Properties predicted by machine learning

ML-r2SCAN meta-GGA run on α-FeSi2 on InAlAs2(001) finished: interface energy = 1.87 J/m²